Estimated by a model fitted to DFT

ML-HSE06 gives interstitial O diffusion in SiC (space group F-43m) (3C, charge -2) a diffusion barrier of 2.99 eV.

ML-estimated HSE06 gives P_i carrying total charge +1 in zinc-blende ZnSe a migration energy of 0.79 eV.